amorphous SiO2 with an Au3Mn overlayer by ML-r²SCAN (remark: a learned potential made the glass; this method failed a lab check) => effective metal work function 4.63 eV
C19H19NO [Cc] by ML-r²SCAN+rVV10 => mh 10.9 m_e
Pd7 Y2(0001) surface [R-3m] by ML-RPBE => RPBE adsorption energy of C 2.46 eV
Mo1 O4 Zn1 [P2/c], Zn diffusion via vacancies, ion charge: 2, path: the easiest by ML-r²SCAN on a learned potential's paths => migration barrier 1.24 eV
Au2 Sr5(11-1) surface [C2/c] by ML-r²SCAN => ΔE_O* (r2SCAN) -2.76 eV
Ge1 Mo6 O26 Sm3 Tl3 [P4/mmm] by ML-r²SCAN => me* 2.68 m_e
L12 VIr3 (110) covered by orthorhombic FeP2 (010), coincidence cell 2 by ML-r²SCAN+rVV10 (remark: this method failed a lab check) => ideal work of separation 4.05 J/m^2
LaYCuP4Pt3 [Cm] by ML-r²SCAN => shear elastic modulus 51 GPa
hexagonal MoS2 (0001)/tetragonal SrS2 (112) heterojunction by ML-r²SCAN+rVV10 with HSE06 band edges => VBM of MoS2 relative to SrS2 -0.78 eV
rhombohedral InBO3 (10-11) covered by tetragonal TaMoN (001), coincidence cell 2 by ML-r²SCAN+rVV10 (remark: this method failed a lab check) => ideal work of separation 1.62 J/m^2
YIr/GaAs (110) interface by ML-r²SCAN with HSE06 band edges (remark: this method failed a lab check) => n-type Schottky barrier height 0.48 eV
Al3 Ir1 Mo1 [P-3m1], neutral Al vacancy (VAl), Al-rich by ML-r²SCAN => defect formation energy 2.32 eV
Al3Sc (111) deposited on CaWO4 (112) (scheelite structure) by ML-r²SCAN+rVV10 with HSE06 band edges => n-type Schottky barrier height 0.93 eV
Hf5Sn3 on AlGaN2(10-10) by ML-r²SCAN => γ_int 0.19 J/m^2
Ge2 In2 Se1 Te4 [P2/c], Br atom occupying a Te lattice site (BrTe) by ML-r²SCAN+rVV10 with HSE06 band edges (remark: further charges may be stable) => (0/+) CTL above the VBM 0.56 eV
Ta alloyed with Al (T = 700 K) by ML-r²SCAN => grain boundary segregation free energy -0.63 eV